Rough figures, taken from calculations and perturbed at random.

Applied to the (Al_C + Sn_C) complex in diamond (C), approximate HSE06 gives the binding energy E_b (> 0 is attractive) for neutral defects as 0.65 eV.
The predicted binding energy E_b (> 0 is attractive) for neutral defects for the (P_C + S_C) complex in 4H-SiC, using approximate HSE06, is about 0.4 eV.
For the (S_Si + Sb_Si) complex in c-Si, the binding energy E_b (> 0 is attractive) for neutral defects at the approximate HSE06 level of theory is 1.00 eV.
Property: binding energy E_b (> 0 is attractive) for neutral defects; system: the (La_Hf + Nb_Hf) complex in baddeleyite-type HfO2; approximate HSE06 value: 4.11 eV.
System: Ti on Hf's site next to Zr on Hf's site in HfO2 (Pca21); functional: approximate HSE06; binding energy E_b (> 0 is attractive) for neutral defects: 0.1 eV.
For the (H_i + H_i) complex in rhombohedral perovskite LaAlO3, approximate HSE06 gives the binding energy E_b (> 0 is attractive) for neutral defects as 4.65 eV.
The binding energy E_b (> 0 is attractive) for neutral defects obtained with approximate HSE06 for the (Au_Si + Si_i) complex in Si-I (remark: Au_Si–Si_i(0) has rearranged away from the named sites) is 3.0 eV.
The approximate HSE06 functional places the binding energy E_b (> 0 is attractive) for neutral defects for the (La_Zr + Va_O) complex in ordered Hf0.5Zr0.5O2 (Pc, monoclinic, long-range-ordered alloy) at about 4.0 eV.
